{"compound": "P4/mmm TiAl(110) on R-3m Bi2Te2Se(0001)", "method": "ML-r2SCAN+rVV10 with HSE06 band edges", "remark": "this method failed a lab check", "electron barrier [eV]": -0.78}